A fitted model's guesses for materials that may not exist

Within ML-r2SCAN with HSE06 band edges, the β-Ga₂O₃(100)/Hf₅Sn₃ interface (remark: this method failed a lab check) is found to have a Schottky barrier to the conduction band of 0.12 eV.
The Cu–Ga antisite pair in CuGa₂ (P4/mmm) (charge: 0) was studied in ML-r²SCAN, where its formation energy of a pair of neighbouring anti-site defects equals 0.97 eV.
V_Bi× in BiSb₇S₁₂ (C2/m) (Bi-rich) was studied in ML-r2SCAN+rVV10, where its formation energy E_f equals 2.50 eV.
A (1 1 1) slab of Nb₂CrRu (Fm3̄m) was studied in ML-r²SCAN, where its specific surface energy equals 2.98 J/m2.
ErCoIn (Pnma) was studied in ML-r²SCAN, where its resistivity ρ at 300 K equals 74 uOhm cm.
As_In in chalcopyrite Ga₀.₅In₀.₅As was studied in ML-HSE06 (remark: further charges may be stable), where its ε(0/+) − Ev equals 0.67 eV.
C2221 BaNb2O6(021) on Fd-3m Si(100) was studied in ML-r2SCAN+rVV10 with HSE06 band edges, where its VBO (BaNb₂O₆ − Si) equals -3.58 eV.
Zr₅Sn₃Sb (P6₃/mcm) was studied in ML-r²SCAN, where its rigidity modulus equals 71 GPa.